# Machine-learning estimates for possibly hypothetical materials

Crystal; Space group; Method; Mean phonon frequency [cm-1]
LiHg2AlS4; No. 82; ML-DFT (r2SCAN); 220
magnesium selenate; No. 63; ML-DFT (r2SCAN); 425
LuSeBr; No. 59; ML-r2SCAN+rVV10; 122
rutile osmium(IV) oxide; -; ML-DFT (r2SCAN); 410
Cu3In2(AsO4)4; P21/c; ML-DFT (r2SCAN); 389
NaFeW2O8; C2/c; ML-DFT (r2SCAN); 374
Sr2CdTe2Se; No. 36; ML-r2SCAN+rVV10; 103
barium diazide; No. 70; ML-DFT (r2SCAN); 550
ReFe4B3; No. 140; ML-DFT (r2SCAN); 328
K3Lu2Cl9; No. 167; ML-r2SCAN+rVV10; 134
K2Ge2Se5; C2/c; ML-r2SCAN+rVV10; 137
Li6Ti8RhO5; No. 227; ML-DFT (r2SCAN); 327
SrCuCrS3; No. 11; ML-DFT (r2SCAN); 197
CuCrV(PS4)2F2; P-1; ML-r2SCAN+U; 274
InHg3Au4F16; Pmc21; ML-r2SCAN+U; 217
La2Cd2AgP3; No. 194; ML-DFT (r2SCAN); 148
Mg3AlN3; No. 14; ML-DFT (r2SCAN); 418
LiAlSi; No. 216; ML-DFT (r2SCAN); 294
Sr3Mn2AmO8; P63/mcm; ML-r2SCAN+U; 295
BaSrO2; No. 123; ML-r2SCAN+rVV10; 182
Ba2Mn2P2O; No. 156; ML-DFT (r2SCAN); 189
NbCu3; No. 65; ML-DFT (r2SCAN); 166
strontium scandate; No. 227; ML-DFT (r2SCAN); 330
BaGdNaTe3; No. 63; ML-r2SCAN+rVV10; 98
FrSmP4O12; No. 15; ML-DFT (r2SCAN); 501
Cs8K4Fe9F30; No. 42; ML-r2SCAN+U; 195
La3Fe3B5O15F3; No. 69; ML-DFT (r2SCAN); 477
NdPP; No. 14; ML-DFT (r2SCAN); 540
Ag2ZnZrO4; No. 82; ML-DFT (r2SCAN); 268
LaO3; No. 113; ML-r2SCAN+rVV10; 318
Ba2RaF6; No. 71; ML-DFT (r2SCAN); 177
Ra2PbF8; No. 12; ML-DFT (r2SCAN); 209